{"formula": "La3Ni4Ga4", "sg": "#217", "xc": "ML-DFT-r2SCAN", "universal anisotropy index": 0.09}
{"formula": "Fe6Ga5", "sg": "#19", "xc": "ML-DFT-r2SCAN", "universal anisotropy index": 0.3}
{"formula": "RbSrBO3", "sg": "#198", "xc": "ML-DFT-r2SCAN", "universal anisotropy index": 0.4}
{"formula": "Pt2Pd2Au", "sg": "#71", "xc": "ML-DFT-r2SCAN", "universal anisotropy index": 1.0}
{"formula": "HfBi2Ni3PdAs4", "sg": "#6", "xc": "ML-DFT-r2SCAN", "universal anisotropy index": 0.4}
{"formula": "Li2Ge3O7", "sg": "#11", "xc": "ML-DFT-r2SCAN", "universal anisotropy index": 1.1}
{"formula": "CaSc3Te4", "sg": "Cmmm", "xc": "ML-DFT-r2SCAN", "universal anisotropy index": 1.6}
{"formula": "Sr3Ag2Mg2Sb4", "sg": "#164", "xc": "ML-r²SCAN+rVV10", "universal anisotropy index": 0.3}
{"formula": "PbSCl3", "sg": "R3m", "xc": "ML-r²SCAN+U+rVV10", "universal anisotropy index": 1.5}
{"formula": "Ag4SnBi10", "sg": "#160", "xc": "ML-DFT-r2SCAN", "universal anisotropy index": 2.0}
{"formula": "Ag3P", "sg": "#25", "xc": "ML-DFT-r2SCAN", "universal anisotropy index": 1.5}
{"formula": "CaCu3Co4S12", "sg": "#6", "xc": "ML-r²SCAN+U", "universal anisotropy index": 0.16}
{"formula": "La2Rh2Ga3", "sg": "#12", "xc": "ML-DFT-r2SCAN", "universal anisotropy index": 2.0}
{"formula": "As2Ru4O9", "sg": "P-1", "xc": "ML-r²SCAN+U", "universal anisotropy index": 2.0}
{"formula": "Cr3SnS8", "sg": "#166", "xc": "ML-DFT-r2SCAN", "universal anisotropy index": 2.3}
{"formula": "Sr3Cr2HfO9", "sg": "#5", "xc": "ML-r²SCAN+U", "universal anisotropy index": 0.04}
{"formula": "Sc10Nb2Fe3Au5", "sg": "#139", "xc": "ML-DFT-r2SCAN", "universal anisotropy index": 0.26}
{"formula": "NbRuB3", "sg": "#63", "xc": "ML-DFT-r2SCAN", "universal anisotropy index": 0.12}
{"formula": "Zn2TiIr4Ge3", "sg": "P-4m2", "xc": "ML-DFT-r2SCAN", "universal anisotropy index": 0.8}
{"formula": "Y8Zr5B18Rh6", "sg": "#12", "xc": "ML-DFT-r2SCAN", "universal anisotropy index": 0.24}
{"formula": "Co2Mn2Ge2C", "sg": "#139", "xc": "ML-DFT-r2SCAN", "universal anisotropy index": 1.3}
{"formula": "Hf2MnGe3", "sg": "#164", "xc": "ML-DFT-r2SCAN", "universal anisotropy index": 0.6}
{"formula": "Ca3Y8MgGa12Ir16", "sg": "#115", "xc": "ML-DFT-r2SCAN", "universal anisotropy index": 0.3}
{"formula": "OSe", "sg": "#58", "xc": "ML-DFT-r2SCAN", "universal anisotropy index": 4}
{"formula": "Ho4Co3MnO12", "sg": "#2", "xc": "ML-r²SCAN+U", "universal anisotropy index": 0.20}
{"formula": "Rh4HfGa3", "sg": "#166", "xc": "ML-DFT-r2SCAN", "universal anisotropy index": 8}
{"formula": "MnSnPW", "sg": "#99", "xc": "ML-DFT-r2SCAN", "universal anisotropy index": 0.8}
{"formula": "Ba2RhInN2", "sg": "#47", "xc": "ML-DFT-r2SCAN", "universal anisotropy index": 2.3}
{"formula": "Yb4CoSi8Os3", "sg": "#6", "xc": "ML-DFT-r2SCAN", "universal anisotropy index": 0.3}
{"formula": "LaScSe3", "sg": "#12", "xc": "ML-r²SCAN+rVV10", "universal anisotropy index": 0.5}
{"formula": "Ca6BSbAu2N3", "sg": "#10", "xc": "ML-r²SCAN+rVV10", "universal anisotropy index": 1.0}
{"formula": "TaAu2Ga", "sg": "#123", "xc": "ML-DFT-r2SCAN", "universal anisotropy index": 1.5}